None of the values below was calculated or measured; each is a machine-learned estimate of what the named method would yield. Some random noise has been added.

The ML-r2SCAN result for the dopant segregation energy of S at a site normally held by Si located at the Si (111)/Ca2N (relaxed from COD 2200084) boundary (remark: an idealized interface) is -2.6 eV.
The ML-HSE06 data give the binding energy (neutral defects, energy released on pairing) for a pair made of As at the Cd position and interstitial O in CdTe (cadmium(II) telluride) as about 2.25 eV.
For a system consisting of one S atom in an interstitial position at the interface that Ge (110) forms with ErSi (remark: an idealized interface), the ML-r2SCAN best-site segregation energy is -2.2 eV.
The ML-r2SCAN interfacial segregation energy for a single Ag interstitial at the interface of Si (111) with an overlayer of PtGe (remark: an idealized interface) is -1.2 eV.
Q: What is the ML-r2SCAN interfacial dopant segregation energy for one Zr atom in an interstitial position where V3Pd meets Si (111) (remark: an idealized interface)? A: -3.5 eV.
The ML-r2SCAN data give the dopant segregation energy (positive if the dopant prefers the semiconductor interior to every interface site) for the N interstitial where Pt2Si meets Si (111) (remark: an idealized interface) as -0.9 eV.
Based on ML-HSE06, the binding energy (positive if they attract) (between neutral defects) for a pair made of an O-on-N substitution and interstitial Hf in wurtzite GaN (No. 186) is estimated at 0.1 eV.
For Tl (0001) in contact with ζ-Fe2N-type Mo2C (110) across an interface containing an amount of B equivalent to 1.45 ML (remark: not checked against measurements), the interfacial work of separation at the ML-r2SCAN level of theory is 0.47 J m⁻².
ML-HSE06 pair binding energy (energy released on pairing) for neutral defects for the Au_Ge–S_Si center in zinc-blende SiGe (chemically ordered alloy): 1.7 eV.
ML-r2SCAN predicts the segregation energy (minimum dopant energy over interface sites minus its energy within the semiconductor) for a single Mg atom replacing Si at the buried interface of TiPt3-covered Si (100) (remark: an idealized interface) to be -2.06 eV.
Applied to a defect pair of Au at an interstitial site and Ge-site Cd (Au_i–Cd_Ge) in zinc-blende Si0.5Ge0.5 (No. 216, ordered alloy structure), ML-HSE06 gives the binding energy (positive if they attract) (between neutral defects) as 1.7 eV.
Next is an In-for-Si substitution complexed with a Cr-for-Si substitution in zinc-blende Si0.5Ge0.5 (F-43m, alloy in an ordered configuration), where ML-HSE06 puts the binding energy Eb (neutral pair from neutral constituents, energy cost of separating the pair) at about 0.6 eV.
For the pairing energy for neutral pair from neutral constituents (energy cost of separating the pair) for a Mn–S defect pair (Mn_Sc–S_i) in C-type Sc2O3, the ML-HSE06 value is about 2.3 eV.
